Estimated by a model fitted to DFT

At the estimated r2SCAN level, Si-vacancy-assisted migration of Si-site In in SiC (#186) (4H, q = 0) shows a migration barrier of 5.25 eV.
According to ML-predicted r2SCAN, Zr-vacancy-assisted migration of Zr-site Ag in ZrO2 (#14) (monoclinic, q = -6) has a migration barrier of 2.37 eV.
At the ML-HSE06 level, Cr_i diffusion in Si (#227) (diamond-cubic, q = 0) shows a migration barrier of 1.02 eV.
According to ML-estimated HSE06, Cr_i diffusion in C (#227) (diamond-cubic, q = +3) has a migration barrier of 2.08 eV.
At the ML-predicted r2SCAN level, Pd_i diffusion in Sc2O3 (#206) (bixbyite, q = 0) shows a migration barrier of 0.82 eV.
According to ML-predicted r2SCAN, Cu migration by the interstitial mechanism in Y2O3 (Ia-3) (bixbyite, charge +2) has a migration barrier of 0.89 eV.
At the ML-estimated r2SCAN level, Mo_i diffusion in Ga2O3 (#12) (β-phase, q = +3) shows a migration barrier of 1.41 eV.
At the ML-HSE06 level, vanadium migration by the interstitial mechanism in HfO2 (P21/c) (monoclinic, charge +5) shows a migration barrier of 2.14 eV.
At the estimated r2SCAN level, As-vacancy-assisted migration of As-site S in GaAs (#216) (zinc-blende, q = 0) shows a migration barrier of 2.54 eV.
At the ML-estimated r2SCAN level, Mo migration by the interstitial mechanism in BAs (F-43m) (zinc-blende, charge 0) shows a migration barrier of 2.49 eV.
At the ML-estimated HSE06 level, Y_i diffusion in CdTe (#216) (zinc-blende, q = +1) shows a migration barrier of 1.09 eV.
At the ML-estimated HSE06 level, Zr_i diffusion in SiO2 (#154) (α-quartz, q = 0) shows a migration barrier of 0.55 eV.
At the ML-predicted r2SCAN level, Ca-vacancy-assisted migration of Ca-site Nb in CaF2 (#225) (fluorite-type, q = -2) shows a migration barrier of 2.34 eV.
At the ML-predicted r2SCAN level, W_i diffusion in InGaZnO4 (#10) (ordered crystalline, q = +2) shows a migration barrier of 1.39 eV.
According to ML-predicted r2SCAN, La migration by the interstitial mechanism in BN (P63/mmc) (hexagonal, charge +3) has a migration barrier of 0.92 eV.
At the surrogate r2SCAN level, Fe_i diffusion in WSe2 (#194) (bulk 2H, q = +1) shows a migration barrier of 0.88 eV.
According to estimated HSE06, interstitial vanadium diffusion in ZrSiO4 (#141) (zircon-type, q = +1) has a migration barrier of 0.7 eV.
At the estimated r2SCAN level, Ag_i diffusion in GaN (#186) (wurtzite, q = +1) shows a migration barrier of 0.8 eV.
According to ML-estimated r2SCAN, Ga migration by the interstitial mechanism in BeO (P63mc) (wurtzite, charge -1) has a migration barrier of 1.25 eV.
At the surrogate r2SCAN level, Al_i diffusion in GeO2 (#136) (rutile, q = +1) shows a migration barrier of 1.28 eV.
At the ML-r2SCAN level, Si_i diffusion in Al2O3 (#167) (corundum, q = -2) shows a migration barrier of 1.78 eV.
According to ML-r2SCAN, Cl migration by the vacancy mechanism in La2O3 (P-3m1) (hexagonal, on O's site, paired with a vacancy of O, charge +1) has a migration barrier of 2.53 eV.
According to estimated HSE06, In-vacancy-assisted migration of In-site Mn in In2O3 (#206) (bixbyite, q = -2) has a migration barrier of 2.26 eV.
At the ML-r2SCAN level, In_i diffusion in LiTaO3 (#161) (rhombohedral, q = +3) shows a migration barrier of 2.49 eV.